Predictions of a model fitted to DFT (not calculations).

At the ML-r2SCAN+rVV10 level, La3ScAs4 (P2/c) shows an estimated electronic band gap of 0.00 eV.

According to ML-rev-vdW-DF2, GaS4Se4Ti4 (F-43m, No. 216) has an estimated electronic band gap of 0.00 eV.

At the ML-r2SCAN+rVV10 level, AsCuLuO (R-3m, No. 166) shows an estimated electronic band gap of 0.00 eV.

According to ML-r2SCAN, Al5Zn3Ga6Cu8Ir6 (P4/mmm) has an estimated electronic band gap of 0.00 eV.

According to ML-r2SCAN, germanium monoxide (Fm-3m, No. 225) has an estimated electronic band gap of 0.30 eV.

At the ML-r2SCAN level, Hf2B2N (R-3m) shows an estimated electronic band gap of 0.00 eV.

At the ML-r2SCAN level, Hf7InP2 (Pmmm, No. 47) shows an estimated electronic band gap of 0.00 eV.

According to ML-r2SCAN, CaK4NiO8Pu2 (P-1, No. 2) has an estimated electronic band gap of 0.94 eV.

According to ML-PBEsol, C3Mo2Ti2 (P-6m2, No. 187) has an estimated electronic band gap of 0.00 eV.

At the ML-r2SCAN level, Os4Zr11 (Fm-3m, No. 225) shows an estimated electronic band gap of 0.00 eV.

At the ML-r2SCAN level, In13Mg2TiY3Zn2 (Pmmn, No. 59) shows an estimated electronic band gap of 0.00 eV.

At the ML-r2SCAN level, Ba5Sc (P4/mmm, No. 123) shows an estimated electronic band gap of 0.00 eV.

According to ML-r2SCAN+rVV10, AgF6HgRb2 (I4/mmm, No. 139) has an estimated electronic band gap of 0.58 eV.

At the ML-r2SCAN+rVV10 level, BaCuTaSe4 (P21/m) shows an estimated electronic band gap of 1.64 eV.

According to ML-r2SCAN, Ga2Y2Zn (P4/mbm, No. 127) has an estimated electronic band gap of 0.00 eV.

At the ML-r2SCAN level, BaTe2O6 (Cmcm) shows an estimated electronic band gap of 2.60 eV.